monoclinic AgCu₂SSe₃Ta (Cm, #8) | ML-r2SCAN meta-GGA | elastic shear modulus 18.8 GPa
Ba4MnGaF14 (Immm) | ML-HSE06 hybrid DFT | ε∞ 2.30
Zn2NI (Pnma) | ML-r2SCAN meta-GGA (remark: without LO-TO splitting) | highest optical phonon frequency at Γ 699 cm-1
amorphous Si₀.₁₆Sb₀.₂₁S₀.₆₃ | ML-r²SCAN+rVV10 (remark: a learned potential made the glass) | mass per unit volume 2.96 g/cm^3